Approximate values from a learned model (not first-principles results)

ML-r2SCAN+rVV10 predicts that triclinic C$_{6}$H$_{16}$N$_{6}$NiS$_{2}$ (P$\bar{1}$) has a heat of formation of -0.13 eV per atom.
ML-r2SCAN meta-GGA predicts that rhombohedral scandium selenide (Sc$_{3}$Se$_{2}$) (R$\bar{3}$m) has a heat of formation of -1.44 eV per atom.